Rough figures, taken from calculations and perturbed at random

hexagonal La2O3, Hf_La-N_O pair
functional: approximate HSE06
remark: a level of Hf_La–N_O(-1) may be missing; a level of Hf_La(0) may be missing
energy gain upon Hf_La(0) + N_O(-1) → Hf_La–N_O(-1): 0.05 eV

MoS2, Ag interstitial in charge state +1, bulk 2H
functional: approximate r2SCAN
activation energy for migration (within the (0 0 1) plane): 0.23 eV

HfO2 (Pca21), substitutional Al on the Hf site next to substitutional Ti on the Hf site
functional: approximate HSE06
energy gain upon Al_Hf(0) + Ti_Hf(0) → Al_Hf–Ti_Hf(0): 0.01 eV

LaAlO3 (R-3c), 0 state of Ge_int, rhombohedral
functional: approximate r2SCAN
remark: r2SCAN's barrier changed by -0.39 eV from the smaller supercell to the larger, so it may not be converged in the cell's size
kinetic barrier to long-range diffusion (in all three dimensions): 1.44 eV

corundum (Al2O3), nearest-neighbour pair of the Mg-on-Al substitution and a single C atom replacing O
functional: approximate HSE06
remark: C_O–Mg_Al(-3) has rearranged away from the named sites
-2/-3 level, VBM-referenced: 5 eV

beta-Ga2O3, N on O's site next to Zn on Ga's site
functional: approximate HSE06
(-1/-2) level measured from the valence band maximum: 3.04 eV

zinc-blende InP (F-43m), beryllium replacing an indium atom next to cadmium in place of one indium atom
functional: approximate HSE06
remark: the host may rearrange around Be_In–Cd_In(0)
neutral binding energy: 0.58 eV

HfZrO4 (Pc), nearest-neighbor pair of an Y atom occupying a Zr site and La at a Zr site, an ordered alloy
functional: approximate HSE06
remark: the host may rearrange around La_Zr–Y_Zr(+1)
transition level above valence band (+1/0): 0.65 eV

cubic BN, Si_B-V_N complex
functional: approximate HSE06
0/-1 level relative to the VBM: 3.94 eV

α-quartz SiO2, N_O substitutional defect in the first coordination shell of C substituting for Si
functional: approximate HSE06
remark: C_Si–N_O(+2) has rearranged away from the named sites; the host may rearrange around C_Si–N_O(+1)
+2/+1 thermodynamic level below the CBM: 7.11 eV

rutile TiO2, complex of a Nb atom occupying a Ti site and a H_i interstitial
functional: approximate HSE06
remark: sensitive to the host's soft mode
neutral-state association energy: 0.07 eV

wurtzite GaN (P63mc), C_N-Zn_Ga pair
functional: approximate HSE06
remark: the host may rearrange around C_N(+3)
binding energy evaluated at the valence band's top: 3.83 eV

hafnon, HfSiO4, La_Hf substitution next to titanium at a hafnium site
functional: approximate HSE06
thermodynamic charge transition level (0/-1) from the valence band: 0.53 eV

romarchite (SnO), sodium replacing a tin atom beside fluorine at an oxygen site
functional: approximate HSE06
energy lowering upon pairing, F_O(+1) + Na_Sn(-1) → F_O–Na_Sn(0): 0.55 eV

monoclinic ZrO2 (P21/c), La on Zr's site next to Ti on Zr's site
functional: approximate HSE06
binding energy with pair and constituents neutral: 0.1 eV

crystalline InGaZnO4, with Ga and Zn ordered in rows, single Li atom replacing Zn directly beside a vacancy on the Zn sublattice
functional: approximate HSE06
complex binding energy, Li_Zn(-1) + v_Zn(-2) → Li_Zn–v_Zn(-3): -1.29 eV

quartz-type GeO2, V_O-V_O complex
functional: approximate HSE06
remark: v_O–v_O(+4) may not be converged
equilibrium binding energy at the host's own trapped hole's level: -0.02 eV

ZrSiO4, Ar on interstitial sites [0], zircon-type
functional: approximate r2SCAN
remark: In r2SCAN a form with the displaced host atom further from the guest, or the host further rearranged, lies up to 0.2 eV below the lowest compact form
migration barrier (along [0 0 1]): 0 eV

rutile SnO2 (P42/mnm), vacancy of Sn next to interstitial H
functional: approximate HSE06
remark: the host may rearrange around v_Sn–H_i(0); v_Sn–H_i can rearrange into a lower defect; v_Sn(0) can rearrange into a lower defect; the host may rearrange around v_Sn(0); v_Sn can rearrange into a lower defect
neutral binding energy: 3.7 eV

germanium, nitrogen on the germanium site beside boron on the germanium site
functional: approximate HSE06
0/-1 charge-state transition energy above the VBM: 0.79 eV

wurtzite AlN, B_Al-Zr_Al complex
functional: approximate HSE06
position of the +1/0 level above the VBM: 4.73 eV

diamond cubic Si (Fd-3m), Ge_Si-Li_i pair
functional: approximate HSE06
binding energy (positive if they attract) (between neutral defects): 0.03 eV

Ta (Im-3m), N migration by the interstitial mechanism, bcc
functional: approximate r2SCAN
activation energy for migration (in all three dimensions): 1.6 eV

zinc-blende GaAs, beryllium substituting for gallium paired with a magnesium atom occupying a gallium site
functional: approximate HSE06
complex binding energy with E_F at the conduction band's bottom: -0.33 eV